We used a machine-learned model to estimate what the named method would give for every value below; these are not calculations or measurements. Some random noise has been added.

If you need the interface segregation energy (lowest-energy interface site minus semiconductor bulk site) for an extra Pt atom between lattice sites sitting between the amorphous Ba0.8La0.2O1.1 film and the Si(001) surface (remark: an idealized interface; a learned potential made the glass), ML-predicted r2SCAN gives -0.19 eV.
The ML-predicted r2SCAN data give the segregation energy (final minus initial energy as the dopant leaves the semiconductor interior for the best interface site) for the Zr interstitial at the Ta2B (relaxed from COD 1511330)/Si(110) interface (remark: an idealized interface) as -2.19 eV.
Here the interface segregation energy (lowest-energy interface site minus semiconductor bulk site) for an interstitial Cl atom at the boundary between Si(111) and a film of Sn (remark: an idealized interface) is given by ML-predicted r2SCAN as -2.85 eV.
Within the ML-predicted r2SCAN approximation, the best-site segregation energy for the C_Si substitutional defect at the interface between TiN and Si(110) (remark: an idealized interface) takes the value -1.1 eV.
Entry for substitutional Sn on the Ge site at the buried interface of NiSi-covered Ge(001) (remark: an idealized interface): ML-predicted r2SCAN bulk-to-interface segregation energy = about -0.2 eV.
For substitutional Al on the Si site at the interface that SiGe(110) forms with Mn5Ge3 (remark: an idealized interface), we find the ML-predicted r2SCAN segregation energy (dopant energy at the best interface site minus that inside the semiconductor) to be -0.69 eV.
In the case of interstitial Fe at the buried interface of Cd-covered Si(110) (remark: an idealized interface), the bulk-to-interface transfer energy (dopant energy at the best interface site minus that in the semiconductor) from ML-predicted r2SCAN is about -0.8 eV.
Based on ML-predicted r2SCAN, the segregation energy (energy change on moving the dopant from inside the semiconductor to its most stable interface site) for As occupying one Si site at the interface that Si(001) forms with amorphous Y0.6B0.4O1.5 (remark: an idealized interface; a learned potential made the glass) is estimated at about -0.2 eV.
Evaluating the bulk-to-interface segregation energy for an interstitial Fe atom at the LaSi2/Ge(001) interface (remark: an idealized interface) with ML-predicted r2SCAN gives -2.2 eV.
This section concerns P on a host lattice site in the interfacial region of amorphous Hf0.5Zr0.5O1.45N0.36/Si(001) (remark: an idealized interface; a learned potential made the glass), whose segregation energy per dopant atom in ML-predicted r2SCAN is -1.3 eV.
We report the ML-predicted r2SCAN interface segregation energy for an extra W atom between lattice sites at the interface between TaS2 and Si(001) (remark: an idealized interface) as -1.9 eV.
This section concerns one Li atom in an interstitial position at the interface that SiGe(001) forms with amorphous Al0.9Mg0.1O1.45 (remark: an idealized interface; a learned potential made the glass), whose bulk-to-interface transfer energy (dopant energy at the best interface site minus that in the semiconductor) in ML-predicted r2SCAN is -3.0 eV.
ML-predicted r2SCAN | one Fe atom in an interstitial position at the interface between CoSi and Ge(001) (remark: an idealized interface) | best-site segregation energy (interface minus semiconductor interior) | -3.3 eV
With the ML-predicted r2SCAN functional, the interface segregation energy (lowest-energy interface site minus semiconductor bulk site) for the B-on-Si substitution at the boundary between Si(110) and a film of ScAl3 (remark: an idealized interface) works out to -0.93 eV.
The ML-predicted r2SCAN segregation energy (negative when the best interface site is more stable than a site inside the semiconductor) for the Ca5Ge3/Si(001) interface with the B interstitial (remark: an idealized interface) is about -2.7 eV.
For amorphous B0.9Hf0.1O1.55 on Si(001) with the Pd_i defect at the interface (remark: an idealized interface; a learned potential made the glass), the ML-predicted r2SCAN best-site segregation energy (interface minus semiconductor interior) is -0.3 eV.
